Note: every value here is a machine-learned estimate of the named method's result; none was calculated or measured. Some random noise has been added.

We consider a single N interstitial held at the vacancy-dopant cluster BeV in Ge (Fd-3m) (remark: all defects neutral), for which the ML-estimated HSE06 binding energy of the added interstitial is 4.32 eV.
For an interstitial Co atom as a nearest neighbour of the O_Ge substitutional defect in SiGe, ordered as zinc blende (the real alloy is random) (remark: all defects neutral), the binding energy expected from ML-estimated HSE06 is 1.9 eV.
The ML-estimated HSE06 functional places the pair stabilization energy (energy saved by combining two neutral defects into a neutral complex) for a single Zr atom replacing Ge immediately neighbouring a single Sr atom replacing Si in SiGe at 2.5 eV.
ML-estimated HSE06 binding energy (separated minus paired, all defects neutral) for the S-on-Ge substitution adjacent to one Sn atom in place of a host Ge atom in SiGe: about 0.6 eV.
ML-estimated HSE06 predicts the binding energy (cost of moving the two defects far apart, all species neutral) for a complex of Y at a site normally held by Si and N at an interstitial site at nearest-neighbour separation in SiGe, ordered as zinc blende (the real alloy is random) to be 1.76 eV.
For a complex of a single Ba atom replacing Ge and one Au atom in place of a host Ge atom at nearest-neighbour separation in SiGe, ordered as zinc blende (the real alloy is random), the association energy (energy released on pairing, with all species neutral) at the ML-estimated HSE06 level of theory is 0.7 eV.
Property: trapping energy (energy released when the neutral cluster binds one more neutral interstitial); system: a dopant-vacancy complex of composition B3V in germanium after capturing an extra Cl atom between lattice sites; ML-estimated HSE06 value: 4.6 eV.
ML-estimated HSE06 predicts the neutral-pair binding energy (positive when the pair is more stable than its separate neutral parts) for a complex of Ag on the Ge sublattice and substitutional Si at nearest-neighbour separation in germanium to be about -0.3 eV.
